According to ML-r²SCAN, tetragonal Mg8Fe3GeB3 [I4/mmm] has a lowest plasmon frequency of 14.7 eV.

At the ML-r²SCAN level, orthorhombic SrNi2As [Cmcm] shows a lowest plasmon frequency of 13.6 eV.

According to ML-r²SCAN, monoclinic Sn3GeSe4 [P2/c] has a lowest plasmon frequency of 15.7 eV.

According to ML-r²SCAN, tetragonal Mg6TaGe8Rh2 [P422] has a lowest plasmon frequency of 16.6 eV.

According to ML-r²SCAN, SrCu2Ga [P63/mmc] has a lowest plasmon frequency of 10.1 eV.

At the ML-r2SCAN+rVV10 level, rhombohedral LiYbS2 [R-3m] shows a lowest plasmon frequency of 14.6 eV.

According to ML-r²SCAN, orthorhombic V2Co3Ga [Cmce] has a lowest plasmon frequency of 18.0 eV.

At the ML-r²SCAN level, hexagonal Fe3PdCu2Al3 [P-62m] shows a lowest plasmon frequency of 17.0 eV.

At the ML-r²SCAN level, monoclinic Y22Ti2Si37Hg [C2/m] shows a lowest plasmon frequency of 16.0 eV.

According to ML-r²SCAN, Ca2PtIn6 [P-3m1] has a lowest plasmon frequency of 11.6 eV.

At the ML-r²SCAN level, tetragonal Ag3Al [I4/mmm] shows a lowest plasmon frequency of 9.3 eV.

According to ML-r²SCAN, monoclinic Rh2Zn6Si [C2/m] has a lowest plasmon frequency of 15.8 eV.

At the ML-r²SCAN level, cubic Zr6CuAs [Pm-3] shows a lowest plasmon frequency of 17.0 eV.

According to ML-r²SCAN, rhombohedral RbNi4Sb2 [R-3m] has a lowest plasmon frequency of 12.4 eV.

According to ML-r²SCAN, Ac36Ti6Mn10Sb3P17 [P-4m2] has a lowest plasmon frequency of 12.4 eV.

According to ML-r2SCAN+rVV10, tetragonal BaSrMgZn3 [P42/mmc] has a lowest plasmon frequency of 9.6 eV.